Predictions of a model fitted to DFT for real and hypothetical materials.

- body-centered cubic Na(100) on an orthorhombic AlGaN2(100) [wurtzite (11-20)] substrate: ML-r2SCAN+rVV10 with HSE06 band edges (remark: this method failed a lab check) n-type SBH 1.76 eV